Task: estimate the ML-r2SCAN meta-GGA result for a (101)-oriented surface of yttrium silicide Y$_5$Si$_6$ in #65.
Answer: surface energy 1.1 J/m^2

Task: estimate the ML-r2SCAN+rVV10 result for a Mg$_2$SiO$_4$(100) [Pnma]/GaSb(111)A [F$\bar{4}$3m] stack (remark: this method failed a lab check).
Answer: work of separation per unit area 0.9 J/m^2